ML-r²SCAN+rVV10 gives Al(111) on Na2O(110) (antifluorite structure) (remark: this method failed a lab check) a separation work of 1.30 J/m^2.

ML-r²SCAN gives a (110) slab of Mo11RuGa24 (P1) a surface formation energy of 1.47 J/m^2.

ML-HSE06 gives K4B2O5 (Cm) a predicted E_gap of 4.99 eV.

ML-r²SCAN gives a (10-10) slab of RuCo4Pd (P3m1) a surface formation energy of 2.18 J/m^2.

ML-r²SCAN gives AsMn4P2 (P42/mnm) a predicted E_gap of 0.00 eV.

ML-r²SCAN predicts that glassy cobalt-niobium-iron-boron (56 at.% Co, 25 at.% Nb, 14 at.% Fe and 5 at.% B) (remark: a learned potential made the glass) has a mass density of 8.60 g/cm^3.

ML-r²SCAN+rVV10 with HSE06 band edges predicts that the zinc blende-structured SiC(110)/Ni(111) interface has a ΦBn of 0.69 eV.

ML-r²SCAN+rVV10 with HSE06 band edges gives SiC(100) (F-43m) with an orthorhombic CsPbBr3(010) overlayer, lattice match 2 a valence band discontinuity ΔEv (positive if higher in the film) of 0.95 eV.

ML-r²SCAN gives Zn8SN2O3F2 (P-1) an electron band mass of 0.266 m_e.

ML-r²SCAN predicts that a dilute Pt solute in Ir (Fm-3m) has an enthalpy of solution from the pure element of 0.26 eV.

ML-r²SCAN gives ZnTh6S4 (Fm-3m) a predicted E_gap of 0.00 eV.

ML-HSE06 gives substitutional Co on the Li site in Li2BaAs2 (I4/mmm) (remark: further charges may be stable) a trap level Et − Ev (+/0) of 0.29 eV.

ML-r²SCAN predicts that ZnO(10-10) contacted by YB12 has an interface energy E_int of -0.13 J/m^2.

ML-r²SCAN predicts that a neutral vacant Se site in Bi2SeS2 (Immm) (in the selenium-rich limit) has a formation energy E_f of 1.78 eV.

ML-HSE06 predicts that Ti3CS3 (P21/m) has a predicted E_gap of 0.00 eV.

ML-r²SCAN predicts that C16H12BrClO2S (P-1) has a bulk elastic modulus of 10.1 GPa.

ML-r²SCAN+rVV10 predicts that 1L arsenene supported on Ir(100) has an unrelaxed W_sep of 2.55 J/m^2.

ML-HSE06 gives AuPS3 (P42/mnm) a predicted E_gap of 1.83 eV.

ML-r²SCAN predicts that a (102) slab of TiCoGe2 (P21/m) has a surface formation energy of 1.38 J/m^2.

ML-HSE06 + spin-orbit coupling predicts that the MgxZn1−xO (x = 0.25)/InxAl1−xN (x = 0.3125) heterojunction, (0001) orientation, at the in-plane lattice constant of AlN (remark: this method failed a lab check) has a conduction band discontinuity ΔEc (positive if higher in the second layer) of -0.24 eV.

ML-r²SCAN+rVV10 with HSE06 band edges predicts that tetragonal TiAl(110) on tetragonal AuI(001) (remark: this method failed a lab check) has a ΦBn of 1.53 eV.

ML-r²SCAN gives Lu3VInSb3O16 (Pnma) a r2SCAN-BTE orientationally averaged lattice thermal conductivity at room temperature in the isotopically pure limit of 3.4 W/(m K).

ML-r²SCAN with HSE06 band edges predicts that TiH2 on SiGe(001) (remark: this method failed a lab check) has a ΦBn of 0.55 eV.

ML-HSE06 + spin-orbit coupling predicts that the InxAl1−xN (x = 0.3125)/AlxGa1−xN (x = 0.8125) heterojunction, (10−10) orientation, at the in-plane lattice constant of AlN (remark: this method failed a lab check) has a conduction band discontinuity ΔEc (positive if higher in the second layer) of 1.29 eV.